Estimates for ideal, clean interfaces

- film of GaP (100) [F-43m] on Bi2SiO5 (110) [Cmc21]: ML-r²SCAN+rVV10 work of separation W_sep 1.4 J/m²
- YVO4 (110) covered by Ni (001): ML-r²SCAN+rVV10 (remark: this method failed a lab check: a work of adhesion's change between two substrates) work of separation W_sep 1.4 J/m²